These calculated values have been blurred a little, so none is exact

Task: estimate the approximate HSE06 result for a complex of Al at a B site and Mg on the B site in bulk hexagonal BN (remark: Al_B–Mg_B(0) has rearranged away from the named sites; Al_B–Mg_B(-1) is lower with its parts further apart).
Answer: ε(0/-1) − E_V 1.48 eV

Task: estimate the approximate HSE06 result for a complex of F substituting for O and a missing O atom in A-type La2O3.
Answer: ε(+2/+1) above the valence band maximum 4.25 eV

Task: estimate the approximate HSE06 result for a complex of a Ta atom occupying a Hf site and Y at a Hf site in HfZrO4 in Pc (an ordered alloy).
Answer: location of ε(0/-1) above the valence band edge 4.98 eV

Task: estimate the approximate HSE06 result for the N_C substitutional defect with the Ge-on-C substitution as its nearest neighbour in diamond.
Answer: ε(0/-1) above the valence band maximum 4.13 eV